These calculated values have been blurred a little, so none is exact

With approximate HSE06, we obtain for the V$_{\mathrm{Ga}}$–Mn$_{\mathrm{Ga}}$ pair in wurtzite GaN a binding energy (positive if they attract) (Mn_Ga(-1) + v_Ga(-1) → Mn_Ga–v_Ga(-2)) of 0.19 eV.

With approximate HSE06, we obtain for the Sc$_{\mathrm{Hf}}$–Ga$_{\mathrm{Hf}}$ pair in ZrHfO$_4$ [Pc] (atomically ordered alloy) a binding energy (positive if they attract) (Fermi level at mid-gap) of -0.35 eV.

With approximate HSE06, we obtain for Sn on Hf's site next to Zr on Hf's site in monoclinic HfO2 [P21/c] a binding energy (positive if they attract) (between neutral defects) of 0.47 eV.

Calculations on the H$_{\mathrm{i}}$–B$_{\mathrm{C}}$ pair in zinc-blende SiC with approximate HSE06 yield a binding energy (positive if they attract) (between neutral defects) of 3.41 eV.